Surrogate-model predictions

crystal  method  remark  work of separation [J/m²]
P-3m1 HfS2(0001) on P6/mmm Li3N(10-10)  ML-r²SCAN+rVV10  -  0.62
P4/mbm V3B2(110) on Pm-3m NiAl(110)  ML-r²SCAN+rVV10  -  5.15
RuAl(110)/Ba$_{3}$In$_{2}$O$_{6}$(001) junction  ML-r²SCAN+rVV10  this method failed a lab check: work of separation  1.42
Pm-3m Fe4N(111) on P63/mmc LiO(0001)  ML-r²SCAN+rVV10  this method failed a lab check: work of separation  0.81
ScPt(110)/ScSb(100) junction  ML-r²SCAN+rVV10  -  1.59
KSmS$_{2}$(10$\bar{1}$4)/hexagonal BN(0001) junction  ML-r²SCAN+rVV10  -  0.24
YNi$_{2}$(111)/YSb(100) junction  ML-r²SCAN+rVV10  -  1.93
Na(100)/BaSe(100) junction  ML-r²SCAN+rVV10  this method failed a lab check: work of separation  0.29
GaP(110)/CaTe(100) junction  ML-r²SCAN+rVV10  -  0.32
TiRe(110)/ZrB$_{2}$(10$\bar{1}$1) junction  ML-r²SCAN+rVV10  -  4.97
Cu$_{2}$O(110)/PtS(101) junction  ML-r²SCAN+rVV10  -  1.41
PtIn$_{2}$(111)/Te$_{2}$O$_{5}$(100) junction  ML-r²SCAN+rVV10  this method failed a lab check: work of separation  1.91